| Compound | Symmetry | Case | Theory | Migration barrier [eV] |
|---|---|---|---|---|
| Sr5FeAg5F20 | C2/m | V_F migration, ion charge: 2, path: the easiest | ML-HSE06 on a learned potential's paths | 0.37 |